Predictions of a model fitted to DFT (not simulated directly).

Calculations on a-P0.5Be0.5O1.27N0.32/4H-SiC with ML-r2SCAN with hybrid band edges (remark: a learned potential made the glass; this method failed a lab check) yield a conduction band offset ΔEc (positive if lower in 4H-SiC) of 3.23 eV.
Calculations on amorphous Sb62La38 oxide with ML-r2SCAN (remark: a learned potential made the glass) yield a formation energy of -2.43 eV per atom.
With ML-r2SCAN+rVV10, we obtain for amorphous AsTeSe (atomic ratio As:Te:Se = 40:11:49) (remark: a learned potential made the glass) a formation energy of 0.00 eV per atom.
Calculations on Y3BO6 in Cmc21 with ML-r2SCAN yield a r2SCAN-BTE orientationally averaged lattice thermal conductivity at 300 K in the isotopically pure limit of 5.1 W/(m K).